Neural-network predictions for materials that may not exist (not simulated directly).

ML-r²SCAN+rVV10 with HSE06 band edges run on ZnCd3S4 (P-43m), native sulfur interstitial (S_i), defect formation energy minimized over growth conditions (remark: further charges may be stable) finished: defect formation energy ΔH_D,q (q = +2, E_F = E_V) = 0.95 eV
ML-r²SCAN with HSE06 band edges run on CaSi(PO4)2 (C2/m), calcium vacancy (V_Ca), defect formation energy minimized over growth conditions (remark: further charges may be stable) finished: defect formation energy ΔH_D,q (q = +2, E_F = E_V) = 3.65 eV
ML-r²SCAN with HSE06 band edges run on TiPb3O8 (Immm), substitutional nitrogen impurity at the oxygen site (N_O), defect formation energy minimized over growth conditions (remark: further charges may be stable) finished: defect formation energy ΔH_D,q (q = +2, E_F = E_V) = 2.09 eV
ML-r²SCAN with HSE06 band edges run on AgHg2CS4 (Pmn21), silver on the mercury site (Ag_Hg), defect formation energy minimized over growth conditions (remark: further charges may be stable) finished: defect formation energy ΔH_D,q (q = +2, E_F = E_V) = 0.39 eV
ML-r²SCAN with HSE06 band edges run on AlGaP2 (P-4m2), phosphorus on the aluminum site (P_Al), defect formation energy minimized over growth conditions (remark: further charges may be stable) finished: defect formation energy ΔH_D,q (q = +2, E_F = E_V) = -0.56 eV
ML-r²SCAN with HSE06 band edges run on BaTiO3 (barium titanate) (R3m), substitutional sulfur impurity at the oxygen site (S_O), defect formation energy minimized over growth conditions (remark: further charges may be stable) finished: defect formation energy ΔH_D,q (q = +2, E_F = E_V) = 0.03 eV
ML-r²SCAN+rVV10 with HSE06 band edges run on Bi2TeS2 (R3m), substitutional iron impurity at the bismuth site (Fe_Bi), defect formation energy minimized over growth conditions (remark: further charges may be stable) finished: defect formation energy ΔH_D,q (q = +2, E_F = E_V) = 0.67 eV
ML-r²SCAN with HSE06 band edges run on Zn2OS (P3m1), sulfur vacancy (V_S), defect formation energy minimized over growth conditions (remark: further charges may be stable) finished: defect formation energy ΔH_D,q (q = +2, E_F = E_V) = -1.77 eV
ML-r²SCAN+rVV10 with HSE06 band edges run on AlAsS4 (P-42c), sulfur vacancy (V_S), defect formation energy minimized over growth conditions (remark: further charges may be stable) finished: defect formation energy ΔH_D,q (q = +2, E_F = E_V) = 0.69 eV
ML-r²SCAN with HSE06 band edges run on SnC (tin carbide) (R3m), native carbon interstitial (C_i), defect formation energy minimized over growth conditions (remark: further charges may be stable) finished: defect formation energy ΔH_D,q (q = +2, E_F = E_V) = 3.66 eV
ML-r²SCAN with HSE06 band edges run on Ba5Ge3O11 (P-1), barium vacancy (V_Ba), defect formation energy minimized over growth conditions (remark: further charges may be stable) finished: defect formation energy ΔH_D,q (q = +2, E_F = E_V) = 2.49 eV
ML-r²SCAN+rVV10 with HSE06 band edges run on HfSe3 (hafnium triselenide) (P21/m), substitutional nitrogen impurity at the selenium site (N_Se), defect formation energy minimized over growth conditions (remark: further charges may be stable) finished: defect formation energy ΔH_D,q (q = +2, E_F = E_V) = 3.27 eV
ML-r²SCAN with HSE06 band edges run on CaSn(BO3)2 (R-3), substitutional beryllium impurity at the boron site (Be_B), defect formation energy minimized over growth conditions (remark: further charges may be stable) finished: defect formation energy ΔH_D,q (q = +2, E_F = E_V) = 0.99 eV
ML-r²SCAN with HSE06 band edges run on HfZrW4O16 (C2/c), native oxygen interstitial (O_i), defect formation energy minimized over growth conditions (remark: further charges may be stable) finished: defect formation energy ΔH_D,q (q = +2, E_F = E_V) = -0.24 eV
ML-r²SCAN with HSE06 band edges run on Ca3N2 (calcium nitride) (Ia-3), nitrogen vacancy (V_N), defect formation energy minimized over growth conditions (remark: further charges may be stable) finished: defect formation energy ΔH_D,q (q = +2, E_F = E_V) = -2.09 eV
ML-r²SCAN+rVV10 with HSE06 band edges run on P2Se2S (C2/m), sulfur on the selenium site (S_Se), defect formation energy minimized over growth conditions (remark: further charges may be stable) finished: defect formation energy ΔH_D,q (q = +2, E_F = E_V) = 0.37 eV
ML-r²SCAN with HSE06 band edges run on LaBO3 (lanthanum borate) (Cmc21), native oxygen interstitial (O_i), defect formation energy minimized over growth conditions (remark: further charges may be stable) finished: defect formation energy ΔH_D,q (q = +2, E_F = E_V) = 1.13 eV
ML-r²SCAN with HSE06 band edges run on Ge(SO3)2 (P21/c), iron interstitial (Fe_i), defect formation energy minimized over growth conditions (remark: further charges may be stable) finished: defect formation energy ΔH_D,q (q = +2, E_F = E_V) = -1.58 eV
ML-r²SCAN+rVV10 with HSE06 band edges run on GeSe2 (germanium diselenide) (I-42d), native germanium interstitial (Ge_i), defect formation energy minimized over growth conditions (remark: further charges may be stable) finished: defect formation energy ΔH_D,q (q = +2, E_F = E_V) = -0.16 eV
ML-r²SCAN with HSE06 band edges run on AgCd2AlS4 (Pmn21), substitutional cobalt impurity at the aluminum site (Co_Al), defect formation energy minimized over growth conditions (remark: further charges may be stable) finished: defect formation energy ΔH_D,q (q = +2, E_F = E_V) = 0.64 eV
ML-r²SCAN+rVV10 with HSE06 band edges run on CaCd2S3 (Imm2), calcium on the cadmium site (Ca_Cd), defect formation energy minimized over growth conditions (remark: further charges may be stable) finished: defect formation energy ΔH_D,q (q = +2, E_F = E_V) = 0.90 eV
ML-r²SCAN with HSE06 band edges run on Ba2YPaO6 (P21/c), protactinium vacancy (V_Pa), defect formation energy minimized over growth conditions (remark: further charges may be stable) finished: defect formation energy ΔH_D,q (q = +2, E_F = E_V) = 4.20 eV
ML-r²SCAN with HSE06 band edges run on FePaO4 (I41md), iron vacancy (V_Fe), defect formation energy minimized over growth conditions (remark: further charges may be stable) finished: defect formation energy ΔH_D,q (q = +2, E_F = E_V) = 2.32 eV
ML-r²SCAN with HSE06 band edges run on CdSe (cadmium selenide) (P63mc), selenium vacancy (V_Se), defect formation energy minimized over growth conditions (remark: further charges may be stable) finished: defect formation energy ΔH_D,q (q = +2, E_F = E_V) = -0.45 eV
ML-r²SCAN+rVV10 with HSE06 band edges run on AlSiTeSe (R-3m), aluminum vacancy (V_Al), defect formation energy minimized over growth conditions (remark: further charges may be stable) finished: defect formation energy ΔH_D,q (q = +2, E_F = E_V) = 2.33 eV
ML-r²SCAN+rVV10 with HSE06 band edges run on Ag2CdGeS4 (I-42m), cadmium on the germanium site (Cd_Ge), defect formation energy minimized over growth conditions (remark: further charges may be stable) finished: defect formation energy ΔH_D,q (q = +2, E_F = E_V) = 2.28 eV
ML-r²SCAN with HSE06 band edges run on CdS (cadmium sulfide) (P63/mmc), substitutional vanadium impurity at the cadmium site, defect formation energy minimized over growth conditions (remark: further charges may be stable) finished: defect formation energy ΔH_D,q (q = +2, E_F = E_V) = -0.77 eV
ML-r²SCAN with HSE06 band edges run on NaLaGa4S8 (Fddd), lanthanum on the gallium site (La_Ga), defect formation energy minimized over growth conditions (remark: further charges may be stable) finished: defect formation energy ΔH_D,q (q = +2, E_F = E_V) = 0.77 eV
ML-r²SCAN with HSE06 band edges run on In2WO6 (P321), interstitial O, in the growth that favours it most (remark: further charges may be stable) finished: defect formation energy ΔH_D,q (q = +2, E_F = E_V) = 0.23 eV
ML-r²SCAN with HSE06 band edges run on BaS (barium sulfide) (Fm-3m), substitutional scandium impurity at the barium site (Sc_Ba), defect formation energy minimized over growth conditions (remark: further charges may be stable) finished: defect formation energy ΔH_D,q (q = +2, E_F = E_V) = -1.76 eV
ML-r²SCAN with HSE06 band edges run on orthorhombic lanthanum lutetium oxide, substitutional rhodium impurity at the lutetium site (Rh_Lu), defect formation energy minimized over growth conditions (remark: further charges may be stable) finished: defect formation energy ΔH_D,q (q = +2, E_F = E_V) = -2.07 eV
ML-r²SCAN+rVV10 with HSE06 band edges run on Bi2Te3 (bismuth telluride) (Pnma), substitutional nitrogen impurity at the tellurium site (N_Te), defect formation energy minimized over growth conditions (remark: further charges may be stable) finished: defect formation energy ΔH_D,q (q = +2, E_F = E_V) = 3.16 eV